Surrogate-model predictions

crystal, symmetry, system, theory, remark, result
diamond cubic elemental silicon, Fd-3m, (Li_i + S_Si) complex, ML-hybrid DFT (HSE06), -, "complex binding energy (S_Si (q = 0) + Li_i (q = +1) -> (S_Si-Li_i) (q = +1), positive if bound) 0.69 eV"
anatase (titanium(IV) oxide), -, (Re_Ti + Lu_Ti) complex, ML-estimated hybrid DFT (HSE06), -, "complex binding energy (neutral pair from neutral constituents, positive if bound) 2.75 eV"
zinc-blende gallium monoarsenide, F-43m, "carbon interstitial migration, charge state +2", ML-estimated DFT (r2SCAN), -, migration barrier 0.96 eV
indium gallium zinc oxide, P2/m, "(Sn_In + K_In) complex, chemically ordered alloy", estimated hybrid DFT (HSE06), shallow levels aren't counted, acceptor ionization energy (0/−) 0.76 eV
monoclinic ZrO2, P21/c, Ge on Zr's site next to interstitial Ni, ML-predicted hybrid DFT (HSE06), -, "complex binding energy (Ge_Zr (q = -2) + Ni_i (q = 0) -> (Ge_Zr-Ni_i) (q = -2), positive if bound) 0.76 eV"
zinc-blende gallium(III) antimonide, F-43m, "germanium interstitial migration, charge state 0", ML-predicted DFT (r2SCAN), -, migration barrier 0.63 eV
beta-Ga2O3, C2/m, Al on Ga's site next to interstitial N, ML-hybrid DFT (HSE06), -, "complex binding energy (Al_Ga (q = 0) + N_i (q = 0) -> (Al_Ga-N_i) (q = 0), positive if bound) 0.06 eV"
wurtzite beryllium monoxide, -, (N_i + P_Be) complex, ML-estimated hybrid DFT (HSE06), -, "complex binding energy (P_Be (q = +3) + N_i (q = 0) -> (P_Be-N_i) (q = +3), positive if bound) 0.34 eV"
wurtzite zinc monoxide, P63mc, "silicon–vacancy pair moving on the oxygen sublattice, charge state +2", surrogate DFT (r2SCAN), -, migration barrier 1.8 eV
2H-moly disulfide, -, (Si_S + Mn_Mo) complex, estimated hybrid DFT (HSE06), -, "complex binding energy (neutral pair from neutral constituents, positive if bound) 0.69 eV"
zinc-blende ZnS, F-43m, As on S's site next to a vacancy of Zn, surrogate hybrid DFT (HSE06), -, "complex binding energy (As_S (q = +1) + V_Zn (q = 0) -> (As_S-V_Zn) (q = +1), positive if bound) 2.1 eV"
cubic Sc2O3, Ia-3, La on Sc's site next to interstitial Co, ML-hybrid DFT (HSE06), shallow levels aren't counted, charge-state transition level (−/2−) under the CBM 0.01 eV
cuprite red copper oxide, Pn-3m, "indium interstitial migration, charge state +1", estimated hybrid DFT (HSE06), -, migration barrier 0.43 eV
wurtzite gallium mononitride, P63mc, (Nb_Ga + La_Ga) complex, ML-hybrid DFT (HSE06), shallow levels aren't counted, charge-state transition level (2+/+) referenced to the VBM 2.14 eV
β-trisilicon tetranitride, P63/m, (Cr_i + C_i) complex, ML-hybrid DFT (HSE06), shallow levels aren't counted, charge-state transition level (3+/2+) under the CBM 5.73 eV
ZrSiO4, I41/amd, Nb on Si's site next to S on O's site, estimated hybrid DFT (HSE06), -, "complex binding energy (neutral pair from neutral constituents, positive if bound) 0.39 eV"
α-tin(II) oxide, P4/nmm, (Co_i + Be_Sn) complex, estimated hybrid DFT (HSE06), shallow levels aren't counted, charge-state transition level (+/0) referenced to the VBM 0.13 eV
quartz (silicon(IV) oxide), P3221, (C_Si + Be_Si) complex, estimated hybrid DFT (HSE06), -, "complex binding energy (Be_Si (q = -2) + C_Si (q = 0) -> (Be_Si-C_Si) (q = -2), positive if bound) 0.34 eV"
hexagonal La2O3, P-3m1, N on O's site next to N on O's site, surrogate hybrid DFT (HSE06), -, "complex binding energy (N_O (q = 0) + N_O (q = +1) -> (N_O-N_O) (q = +1), positive if bound) 1.74 eV"
alpha-aluminum(III) oxide, -, (Co_i + Zn_Al) complex, ML-predicted hybrid DFT (HSE06), -, "complex binding energy (Fermi energy at the conduction band edge, positive if bound) 0.14 eV"
cubic cadmium(II) telluride, -, (Sn_Cd + Se_Te) complex, estimated hybrid DFT (HSE06), shallow levels aren't counted, charge-state transition level (2+/0) referenced to the VBM 0.77 eV
zircon-type hafnium(IV) silicate, -, (Zr_Si + N_O) complex, estimated hybrid DFT (HSE06), -, "complex binding energy (Fermi energy at mid-gap, positive if bound) -0.12 eV"
zinc-blende Si0.5Ge0.5, -, "defect pair of fluorine at an interstitial site and vanadium on the silicon site, chemically ordered alloy", ML-hybrid DFT (HSE06), -, "complex binding energy (Fermi energy at mid-gap, positive if bound) 0.42 eV"
zinc-blende boron nitride, -, (F_N + C_B) complex, ML-estimated hybrid DFT (HSE06), -, "complex binding energy (C_B (q = 0) + F_N (q = 0) -> (C_B-F_N) (q = 0), positive if bound) 2.67 eV"